| formula | theory | band offset VBM(film) − VBM(substrate) [eV] |
|---|---|---|
| rhombohedral CuAlO2 (01-12) on top of hexagonal K3P (10-10) | ML-r2SCAN+rVV10 with HSE06 band edges | -2.05 |